Estimated by a model fitted to DFT

| Compound | Space group | System | Method | Remark | Result |
|---|---|---|---|---|---|
| h-boron nitride | P6_3/mmc, #194 | Cr–B complex (Cr_{i}–B_{N}) | ML-estimated HSE06 | shallow levels aren't counted | transition level ε(+/0) measured from the VBM 2.59 eV |
| o-hafnium dioxide | Pca2_1, #29 | Co–Mo complex (Co_{i}–Mo_{Hf}) | ML-HSE06 | shallow levels aren't counted | transition level ε(-/2-) measured from the VBM 4.94 eV |
| sinoite (disilicon dinitride oxide) | - | Mg–Hf complex (Mg_{Si}–Hf_{Si}) | ML-predicted HSE06 | shallow levels aren't counted | transition level ε(0/-) measured from the VBM 1.63 eV |
| zinc-blende aluminium arsenide | F-43m, #216 | Mn–C complex (Mn_{i}–C_{i}) | ML-HSE06 | shallow levels aren't counted | transition level ε(0/-) measured from the VBM 1.51 eV |
| 2H-tungsten disulphide | - | Si–Be complex (Si_{W}–Be_{W}) | ML-predicted HSE06 | shallow levels aren't counted | transition level ε(2-/3-) measured from the VBM 1.3 eV |
| wurtzite GaN | P63mc | B on Ga's site next to Cl on N's site | surrogate HSE06 | shallow levels aren't counted | transition level ε(2+/0) measured from the VBM 2.94 eV |
| monoclinic gallia | - | Cr–Ta complex (Cr_{i}–Ta_{Ga}) | ML-HSE06 | shallow levels aren't counted | transition level ε(4+/3+) measured from the VBM 2.2 eV |
| 4H-SiC | P63mc | Bi on C's site next to interstitial Li | surrogate HSE06 | shallow levels aren't counted | transition level ε(2+/0) measured from the VBM 2.05 eV |
| C | Fd-3m | Sn on C's site next to interstitial Na | ML-estimated HSE06 | shallow levels aren't counted | transition level ε(+/-) measured from the VBM 5.09 eV |
| cubic gallium(III) arsenide | - | vanadium in an interstitial position paired with substitutional Y on the Ga site | surrogate HSE06 | shallow levels aren't counted | transition level ε(2+/+) measured from the VBM 0.41 eV |
| wurtzite ZnO | P63mc | Mg on Zn's site next to Ti on Zn's site | ML-HSE06 | shallow levels aren't counted | transition level ε(2+/+) measured from the VBM 2.31 eV |
| hafnium zirconate | Pc, #7 | La–Cu complex (La_{Hf}–Cu_{Hf}), ordered alloy | ML-predicted HSE06 | shallow levels aren't counted | transition level ε(-/2-) measured from the VBM 1.4 eV |
| calcium difluoride | Fm-3m, #225 | C–Cd complex (C_{i}–Cd_{Ca}) | ML-HSE06 | shallow levels aren't counted | transition level ε(2+/+) measured from the VBM 3.93 eV |
| rutile TiO2 | P42/mnm | C on O's site next to Ca on Ti's site | estimated HSE06 | shallow levels aren't counted | transition level ε(3-/4-) measured from the VBM 2.98 eV |
| beta-trisilicon tetranitride | - | Zr–Ga complex (Zr_{Si}–Ga_{N}) | ML-HSE06 | shallow levels aren't counted | transition level ε(2+/+) measured from the VBM 1.43 eV |
| diamond cubic elemental silicon | - | Cu–Cu complex (Cu_{i}–Cu_{i}) | ML-estimated HSE06 | shallow levels aren't counted | transition level ε(+/0) measured from the VBM 0.67 eV |
| hexagonal lanthanum(III) oxide | P-3m1, #164 | C–Hf complex (C_{i}–Hf_{La}) | ML-estimated HSE06 | shallow levels aren't counted | transition level ε(3+/+) measured from the VBM 2.93 eV |
| tetragonal strontium titanium oxide | - | Zr–Hf complex (Zr_{Ti}–Hf_{Sr}) | surrogate HSE06 | shallow levels aren't counted | transition level ε(+/0) measured from the VBM 3.33 eV |
| indium gallium zinc oxide | P2/m, #10 | Y–P complex (Y_{Zn}–P_{Ga}), ordered alloy | ML-predicted HSE06 | shallow levels aren't counted | transition level ε(3+/+) measured from the VBM 2.53 eV |
| tetragonal germanium oxide | - | Sb–La complex (Sb_{Ge}–La_{Ge}) | ML-estimated HSE06 | shallow levels aren't counted | transition level ε(+/0) measured from the VBM 0.57 eV |
| α-quartz silicon dioxide | P3_221, #154 | As–Ag complex (As_{Si}–Ag_{Si}) | ML-predicted HSE06 | shallow levels aren't counted | transition level ε(2-/4-) measured from the VBM 6.63 eV |
| 2H-molybdenum(IV) sulfide | P6_3/mmc, #194 | F–B complex (F_{i}–B_{Mo}) | surrogate HSE06 | shallow levels aren't counted | transition level ε(2-/3-) measured from the VBM 1.2 eV |
| wurtzite beryllia | P6_3mc, #186 | Si–Si complex (Si_{O}–Si_{Be}) | ML-HSE06 | shallow levels aren't counted | transition level ε(8+/6+) measured from the VBM 0.42 eV |
| zinc-blende ZnSe | F-43m, #216 | I–F complex (I_{Se}–F_{Se}) | ML-predicted HSE06 | shallow levels aren't counted | transition level ε(2+/0) measured from the VBM 1.83 eV |